amorphous Si82B11Sc7 oxide by ML-r2SCAN with HSE06's shift (remark: a learned potential made the glass; this method failed a lab check) → predicted optical band gap (Tauc) 6.82 eV
BaSr2La3Al3O12 [I4mm, No. 107] by ML-HSE06 → predicted band gap 4.22 eV